{"formula": "hexagonal Zr3RhIr2In3", "sg": "P-62m, hexagonal", "xc": "ML-DFT (r2SCAN)", "remark": "without LO-TO splitting", "ω_max(Γ) [cm-1]": 213}